Properties predicted by machine learning for possibly hypothetical materials

Calculations on Er(SO₃)F [P2₁/c, #14] with ML-r2SCAN yield a vibrational free energy (298 K) of 45 meV/atom.